## TiAl2Ge [Pmma]
ML-r2SCAN results
remark: without LO-TO splitting
highest zone-center phonon frequency: 353 cm-1

## hafnyl nitrate [Pmmm]
ML-r²SCAN+U results
remark: without LO-TO splitting
highest zone-center phonon frequency: 1726 cm-1